Estimated by a model fitted to DFT

4H-silicon carbide, defect pair of Al replacing C and Be replacing Si (Al(C)–Be(Si))
functional: surrogate HSE06
remark: shallow levels aren't counted
transition level above valence band (0/-1): 1.32 eV

α-quartz silica, defect pair of a vacant Si site and Cr in an interstitial position (Va(Si)–Cr(i))
functional: ML-HSE06
remark: shallow levels aren't counted
transition level above valence band (-1/-2): 5.01 eV

sapphire (alumina), defect pair of C replacing Al and Ga replacing O (C(Al)–Ga(O))
functional: ML-HSE06
remark: shallow levels aren't counted
transition level above valence band (-2/-3): 6.5 eV

monoclinic HfO2 in P21/c, Ca on Hf's site next to interstitial N
functional: surrogate HSE06
remark: shallow levels aren't counted
transition level above valence band (-1/-3): 3.22 eV

c-silicon, defect pair of a substitutional In dopant and vanadium in an interstitial position
functional: ML-estimated HSE06
remark: shallow levels aren't counted
transition level above valence band (+1/0): 0.85 eV

zinc-blende ZnS in F-43m, Mo on Zn's site next to a vacancy of S
functional: ML-HSE06
remark: shallow levels aren't counted
transition level above valence band (+4/+3): 0.09 eV

m-zirconia, defect pair of Al replacing Zr and Si replacing Zr (Al(Zr)–Si(Zr))
functional: ML-HSE06
remark: shallow levels aren't counted
transition level above valence band (+1/0): 0.78 eV

rutile tin dioxide, defect pair of Li replacing Sn and H in an interstitial position (Li(Sn)–H(i))
functional: estimated HSE06
remark: shallow levels aren't counted
transition level above valence band (-1/-2): 1.36 eV

HfZrO4 in Pc, W on Hf's site next to interstitial Fe, an ordered alloy
functional: surrogate HSE06
remark: shallow levels aren't counted
transition level above valence band (+6/+5): 0.77 eV